Estimated by a model fitted to DFT

{"compound": "wurtzite ZnO", "space_group": "P63mc", "system": "Nb on Zn's site next to Sn on Zn's site", "method": "ML-predicted HSE06", "remark": "shallow levels aren't counted", "thermodynamic +2/+1 level above the valence band [eV]": 2.17}
{"compound": "BeO", "system": "-2 state of diffusing S interstitials, wurtzite", "method": "ML-estimated HSE06", "migration barrier [eV]": 2.33}